Approximate values from a learned model for known or invented materials (not first-principles results):

Zr2Pd on BP(110) by ML-DFT-r2SCAN → interface energy 0.20 J/m^2
ZrN on InP(001) by ML-DFT-r2SCAN → interface energy 1.28 J/m^2
Mo3S4 on a germanium(110) substrate by ML-DFT-r2SCAN → interface energy 0.70 J/m^2
La2Sn5 on a SiGe(001) substrate by ML-DFT-r2SCAN → interface energy 0.36 J/m^2